Estimates, from a fitted model

For each compound: ML-estimated formation enthalpy [eV/atom]; ML-estimated thermal conductivity [W/(cm K)]; ML-estimated bulk modulus [GPa]
F10Ga3Rh | -2.62 0.027 61
Au3Sn | -0.10 0.41 116
NdPt1.85Rh0.15 | -1.00 0.10 155
CoNi5 | -0.03 1.4 188
Pb0.96Cd0.04F2 | -2.33 0.010 60
AlGd | -0.48 0.10 60
In3Mg | -0.11 0.9 41.1
BiCu2 (space group P4/nmm, No. 129) | 0.06 0.37 85